ML-r²SCAN+rVV10 gives bilayer Nb3RhSe8 (remark: this method failed a lab check) an energy per unit area required to separate the layers of 0.356 J m⁻².
ML-r²SCAN predicts that amorphous SiO2/HfO2 with an oxide layer of 75% Th and 25% Lu (remark: a learned potential made the glass; this method failed a lab check; the HfO2 is largely crystalline) has a threshold-voltage change (ΔVTH) of -0.329 V.
ML-HSE06 + SOC predicts that In0.25Ga0.75P0.9375Sb0.0625/Zn0.1875Mg0.8125S0.5625Te0.4375 on GaAs(001) (remark: this method failed a lab check) has a VBO (In0.25Ga0.75P0.9375Sb0.0625 − Zn0.1875Mg0.8125S0.5625Te0.4375) of 0.40 eV.
ML-r²SCAN+rVV10 gives tetragonal SnF4(001)/orthorhombic IrSi(010) (remark: this method failed a lab check) a work per unit area to separate the interface into two free surfaces of 0.84 J m⁻².